None of the values below was calculated or measured; each is a machine-learned estimate of what the named method would yield. Some random noise has been added.

For La(001) on β-YF3-type YF3(010) with 0.83 ML of Cl between them (remark: not checked against measurements), the relaxed separation work (lower of the values for leaving the impurity on the film or on the substrate) expected from ML-estimated r2SCAN is 0.2 J/m2.
Turning to Si containing the Sc_i defect and As on a host lattice site as nearest neighbours, the ML-estimated HSE06 pair binding strength (energy by which the neutral pair lies below its separate neutral constituents) amounts to 0.5 eV.
Our ML-estimated r2SCAN estimate of the work of separation (relaxed, with the impurity staying on whichever surface gives the lower energy) for a film of In(101) on 4H-type SiC(11-20) with 1.9 Zr atoms per square nanometre at the interface (remark: not checked against measurements) is about 1.62 J/m².
Going by ML-estimated HSE06, the pairing energy (isolated neutral defects minus neutral pair, positive if bound) for an extra O atom between lattice sites and a single Br atom replacing O on neighbouring sites in zircon, ZrSiO4 should be 3.1 eV.
The ML-estimated r2SCAN prediction for the segregation energy (minimum dopant energy over interface sites minus its energy within the semiconductor) of an extra Ti atom between lattice sites at the amorphous Al0.7Ca0.3O1.35/SiGe3(001) interface (remark: an idealized interface; a learned potential made the glass) is about -5.15 eV.
For the segregation energy (best interface site versus semiconductor bulk, negative values favour pile-up) for the Au interstitial located at the Ge(110)/PtSi boundary (remark: an idealized interface), the ML-estimated r2SCAN value is -1.8 eV.
Applied to the nearest-neighbour pair of Se occupying one Si site and substitutional N on the Si site in SiGe, ordered as zinc blende (the real alloy is random), ML-estimated HSE06 gives the neutral binding energy (referenced to the two isolated neutral defects, positive if pairing is favoured) as 0.9 eV.
Modelling the first-neighbour pair formed by Re on the Si sublattice and the O interstitial in Si (Fd-3m) with ML-estimated HSE06, one finds that the defect-pair binding energy (all species neutral, positive for attraction) is 0.2 eV.
According to ML-estimated r2SCAN, the segregation energy for an interstitial Nb atom at the Ge(110) face beneath a layer of ZrPt3 (remark: an idealized interface) equals -3.0 eV.
If you need the relaxed work of separation (cost per unit area of detaching the film, with the impurity on the more favourable face) for the Ir(001)/Ta3N5(011) (pseudobrookite structure) interface after the addition of P at a coverage of 1.00 ML (remark: this method failed its lab check), ML-estimated r2SCAN+rVV10 gives 1.1 J/m2.
Next is a single vanadium interstitial in the interfacial region of BaGe6/Si(001) (remark: an idealized interface), where ML-estimated r2SCAN puts the segregation energy (minimum dopant energy over interface sites minus its energy within the semiconductor) at about -1.7 eV.
